Estimates for ideal, clean interfaces

WO<sub>3</sub>(−101) (monoclinic tungsten trioxide structure)/Pt(111) interface / estimated r2SCAN+rVV10 (remark: this method failed a lab check: a work of adhesion's change between two substrates) / work of interfacial separation per unit area: 0.53 J/m2
CaSnO<sub>3</sub>(001) (Pnma)/SrSnO<sub>3</sub>(001) (Pnma) interface / estimated r2SCAN+rVV10 / interface separation energy: 3.25 J/m2
MoTe<sub>2</sub>(001) (P2<sub>1</sub>/m)/C(110) (Fd-3m) interface / estimated r2SCAN+rVV10 (remark: this method failed a lab check: work of separation) / interface separation energy: 0.54 J/m2
TbMg(110) (Pm-3m)/TiW(100) (Fd-3m) [bcc (100)] interface / estimated r2SCAN+rVV10 / interface separation energy: 2.59 J/m2